Rough figures, taken from calculations and perturbed at random

When Ge_{C}–Cᵢ in C [Fd3̄m, no. 227] is calculated with approximate HSE06, the (+1/0) defect level above the top of the valence band is 0.73 eV.
We ran approximate r²SCAN on V_{Sc}-mediated Fe_{Sc} diffusion in bixbyite Sc₂O₃ (-3 charge state, unpaired electrons: 5) and found that its energy barrier for three-dimensional migration is 1.77 eV.
We ran approximate HSE06 on S_{O}–S_{O} in monoclinic HfO₂ (remark: S_O–S_O(+6) may not be converged; the host may rearrange around S_O–S_O(+6); a level of S_O–S_O may be missing) and found that its Eb for S_{O}⁺² + S_{O}⁺⁴ ⇌ (S_{O}–S_{O})⁺⁶ (positive means attraction) is -0.22 eV.
When interstitial Mo (Moᵢ) diffusion in bulk 2H-WS₂ (neutral) is calculated with approximate HSE06 (remark: r2SCAN's barrier changed by -0.24 eV from the smaller supercell to the larger, so it may not be converged in the cell's size; In r2SCAN, at the lowest form or the saddle, the supercell's whole layers have slid past each other by 0.3 Å, which one atom in a real crystal can't cause, so the real barrier may differ), the migration barrier in the (0 0 1) plane is 0.45 eV.
When C_{Al}–Cl_{O} in alpha-Al₂O₃ [R3̄c, no. 167] is calculated with approximate HSE06 (remark: C_Al–Cl_O can rearrange into a lower defect), the Eb for C_{Al}⁰ + Cl_{O}⁺¹ ⇌ (C_{Al}–Cl_{O})⁺¹ (positive means attraction) is 1.27 eV.
We ran approximate HSE06 on Sb on Si's site next to interstitial O in diamond cubic Si [Fd-3m] and found that its Eb for Sb_{Si}⁺¹ + Oᵢ⁰ ⇌ (Sb_{Si}–Oᵢ)⁺¹ (positive means attraction) is -0.17 eV.
We ran approximate HSE06 on N_{Se}–V_{Zn} in sphalerite ZnSe (remark: the host may rearrange around N_Se–v_Zn(+1); N_Se–v_Zn can rearrange into a lower defect; the host may rearrange around v_Zn(+1)) and found that its Eb for N_{Se}⁻¹ + V_{Zn}⁺¹ + h⁺ ⇌ (N_{Se}–V_{Zn})⁺¹ (positive means attraction) is 1.62 eV.
We ran approximate HSE06 on B_{Si}–C_{O} in alpha-quartz SiO₂ and found that its Eb for B_{Si}⁻¹ + C_{O}⁻¹ ⇌ (B_{Si}–C_{O})⁻² (positive means attraction) is -0.81 eV.